crystal	method	remark	CBO (Mg₀.₇Hf₀.₃O₁.₃ relative to InP) [eV]
amorphous Mg0.7Hf0.3O1.3 on InP	ML-r2SCAN with hybrid band edges	a learned potential made the glass; this method failed a lab check	2.44